Calculated results with some random noise added

monoclinic HfO2 (P21/c), La on Hf's site next to a vacancy of O by approximate HSE06 => ε(1+/0) − E_v 3.7 eV